Surrogate-model predictions

Q: What does estimated hybrid DFT (HSE06) give for an iron-for-zinc substitution next to a potassium-for-zinc substitution in OZn?
A: The binding energy Eb (isolated defects minus complex) for Fe_Zn (q = 0) + K_Zn (q = -1) → (Fe_Zn-K_Zn) (q = -1) is 0.12 eV.

Task: estimate the ML-estimated hybrid DFT (HSE06) result for a tantalum-for-hafnium substitution next to an interstitial manganese atom in ferroelectric orthorhombic HfO2.
Answer: binding energy Eb (isolated defects minus complex) for Ta_Hf (q = -3) + Mn_i (q = -1) → (Ta_Hf-Mn_i) (q = -4) 0.61 eV

Task: estimate the ML-estimated hybrid DFT (HSE06) result for substitutional nitrogen next to an interstitial iron atom in C (space group No. 227).
Answer: binding energy Eb (isolated defects minus complex) for Fermi energy at the valence band edge -1 eV

Task: estimate the ML-estimated hybrid DFT (HSE06) result for a germanium-for-carbon substitution next to an interstitial beryllium atom in 4H-CSi (space group No. 186).
Answer: binding energy Eb (isolated defects minus complex) for Ge_C (q = 0) + Be_i (q = +2) → (Ge_C-Be_i) (q = +2) 0.47 eV